Calculated results with some random noise added

Q: What does approximate HSE06 give for a defect pair of Si on the Hf site and Al on the Hf site (Si<sub>Hf</sub>–Al<sub>Hf</sub>) in monoclinic hafnium(IV) oxide (remark: some electrons of Al_Hf–Si_Hf(-3) may be the host's own; some electrons of Si_Hf(-2) may be the host's own)?
A: The pairing energy for (Al<sub>Hf</sub>–Si<sub>Hf</sub>)<sup>3-</sup> from Al<sub>Hf</sub><sup>1-</sup> + Si<sub>Hf</sub><sup>2-</sup> (energy released on pairing) is 0.15 eV.